# Values estimated by a neural network for possibly hypothetical materials (not calculations)

[ML-r²SCAN+rVV10] Re3Ni [P6_3/mmc, #194]: shear modulus = 188 GPa
[ML-DFT-r2SCAN] NaNb9C6S6 [P-31m]: shear modulus = 48 GPa
[ML-DFT-r2SCAN] caesium beryllium phosphate [Pnma, #62]: shear modulus = 39 GPa
[ML-r²SCAN+U] Er4Zr4Ni7Ru [P4_2/mmc, #131]: shear modulus = 41 GPa
[ML-DFT-r2SCAN] Y2CuO4 [I4/mmm, #139]: shear modulus = 71 GPa
[ML-DFT-r2SCAN] Y3H [P2/m, #10]: shear modulus = 25 GPa
[ML-DFT-r2SCAN] C7H6ClNO [P21/c]: shear modulus = 5 GPa
[ML-DFT-r2SCAN] GdAgSn2 [P2_1/m, #11]: shear modulus = 27 GPa